These calculated values have been blurred a little, so none is exact.

For AlInN2 (010) [wurtzite (10-10)]/trigonal SiO2 (10-10), the valence band discontinuity ΔE_v (positive if higher in AlInN2) expected from approximate r2SCAN+rVV10 with HSE06 band edges is 2.69 eV.
Next is Al0.5Ga0.5As on GaAs(001) with F incorporated interstitially at the interface (1.56·10¹⁴ at./cm²), where approximate r2SCAN puts the energy of segregation to the interface from within Al0.5Ga0.5As at about 0.0 eV.
Approximate r2SCAN predicts the energy of segregation to the interface from within GaP for H as an interstitial at the interface of GaP on Si(001) (1.69×10¹⁴ per cm²) to be -0.45 eV.
Here the conduction band discontinuity ΔE_c (positive if higher in Ca0.5Pb0.5SnO3) for the interface of SrSnO3 with Pb0.5Ca0.5SnO3 on a (001) SrSnO3 substrate (remark: this method failed a lab check: barrier for electrons) is given by approximate dielectric-dependent hybrid + spin-orbit coupling as about 0.44 eV.
Within the approximate r2SCAN approximation, the dopant segregation energy (interface minus Si bulk) for Cu in an interfacial interstitial site of the Si0.75Ge0.25/Si(001) heterostructure (0.84·10¹⁴ at./cm²) (remark: the alloy is an ordered stand-in) takes the value 0.03 eV.
Within approximate r2SCAN, the dopant segregation energy (interface minus Si bulk) for an interfacial Se_Ge or Se_Si defect in the Si0.5Ge0.5/Si(111) heterostructure (0.65·10¹⁴ at./cm²) (remark: the alloy is an ordered stand-in) comes to 0.0 eV.
Approximate HSE06 | substitutional B on the Al or Ga site at the AlN/GaN(0001) heterointerface (2.85·10¹⁴ at./cm²) | energy of segregation to the interface from within GaN | 0.0 eV
The predicted barrier to long-range migration in three dimensions for the Cu–vacancy pair moving on the Ir sublattice in fcc Ir, using approximate r2SCAN, is 2.31 eV.
Based on approximate HSE06, the dopant segregation energy (interface minus Ge bulk) for Cl as an interstitial at the interface of Ge on Si(110) (1.59×10¹⁴ per cm²) (remark: another sort of site lies lower) is estimated at about -0.06 eV.
For the interface of Al0.5In0.5As with Al0.5Ga0.5As0.5Sb0.5 on a (001) InP substrate, the conduction band discontinuity ΔE_c (positive if higher in Al0.5Ga0.5As0.5Sb0.5) expected from approximate HSE06 + spin-orbit coupling is about 0.58 eV.
The binding energy (V_O⁺² + V_O⁺² -> (V_O–V_O)⁺⁴, energy released on pairing) obtained with approximate r2SCAN for an oxygen divacancy in alpha-quartz SiO2 (remark: v_O–v_O(+4) may not be converged) is about 0.4 eV.
When the complex formed by a Mg substitutional on In and a N substitutional on O in bixbyite In2O3 (Ia-3) is treated with approximate r2SCAN, the (+1/−1) thermodynamic transition level above the valence band edge is 1.65 eV.
Here the E_seg relative to the bulk for substitutional Sb on Si site 5 (7 Ti and 1 Si neighbors) in the film of the amorphous Ti0.50Si0.50/Si contact (sample 9) is given by approximate r2SCAN (VASP, relaxed) as -0.34 eV.
